Predictions of a model fitted to DFT for materials that may not exist (not calculations).

With ML-DFT-r2SCAN, we obtain for O-terminated diamond (111) with a PtGe₂ overlayer a specific interface energy γi of -2.7 J/m^2. With ML-DFT-r2SCAN, we obtain for the Sn-Mn-Co compound Sn₂MnCo₃ (P4/mmm, #123) a heat of formation of 0.0 eV atom⁻¹.